Values estimated by a neural network for materials that may not exist (not calculations):

## NiSbTe [P2₁3], (210) surface
ML-r²SCAN results
surface energy σ: 0.60 J m⁻²